props['Ge3 Mg4 S10']['ML-estimated phonon thermal conductivity'] = '2.6 W/m·K'